{"formula": "amorphous As16S76Se8", "xc": "ML-r²SCAN+D3", "remark": "a learned potential made the glass", "per-atom formation energy [eV per atom]": 0.03}
{"formula": "59SiO2·33MgO·8TiO2 glass", "xc": "ML-r²SCAN", "remark": "a learned potential made the glass", "per-atom formation energy [eV per atom]": -2.93}